# Machine-learning estimates for real and hypothetical materials

ML-r²SCAN+rVV10 run on La3SnSb2 [Immm] finished: intraband plasma frequency = 2.8 eV
ML-r2SCAN run on hexagonal InNb₆S₈ [#174] finished: intraband plasma frequency = 2.0 eV